Estimates for ideal, clean interfaces

Within ML-predicted r2SCAN+rVV10, Pm-3n V3Sb(110) on P-4m2 AlInAs2(112) [zincblende (110)] (remark: this method failed a lab check: work of separation) is found to have an ideal work of separation of 3.35 J m⁻².
the orthorhombic ZrGe₂(021)/perovskite KMgH₃(110) interface was studied in ML-predicted r2SCAN+rVV10 (remark: this method failed a lab check: work of separation), where its ideal work of separation equals 0.96 J m⁻².
the tetragonal YB₄(100)/cubic NdSe(100) interface was studied in ML-predicted r2SCAN+rVV10, where its ideal work of separation equals 1.75 J m⁻².
the tetragonal CuAl₂(101)/rhombohedral CuRhO₂(101̄1) interface was studied in ML-predicted r2SCAN+rVV10 (remark: this method failed a lab check: work of separation), where its ideal work of separation equals 3.06 J m⁻².
Fm-3m Rb2SnCl6(110) on I-42m Cu2ZnSiTe4(110) was studied in ML-predicted r2SCAN+rVV10, where its ideal work of separation equals 0.3 J m⁻².
Within ML-predicted r2SCAN+rVV10, P-3m1 Co2AlSi2(0001) on I-42d MgGeAs2(110) (remark: this method failed a lab check: work of separation) is found to have an ideal work of separation of 1.37 J m⁻².
the hexagonal Be(0001)/cubic CsHgF₃(110) interface was studied in ML-predicted r2SCAN+rVV10 (remark: this method failed a lab check: work of separation), where its ideal work of separation equals 1.84 J m⁻².
P63/mmc Hf2S(0001) on Fm-3m SnF3(111) was studied in ML-predicted r2SCAN+rVV10 (remark: this method failed a lab check: work of separation), where its ideal work of separation equals 2.2 J m⁻².